Q: What does ML-r2SCAN give for CaTiO3 [Cmcm] (at 300 K)?
A: The frequency ω at which the normalized cumulative κ_L reaches 90% is 357 1/cm.

Q: What does ML-r2SCAN give for Cs2CeTiF10 [P312] (at 300 K)?
A: The frequency ω at which the normalized cumulative κ_L reaches 90% is 244 1/cm.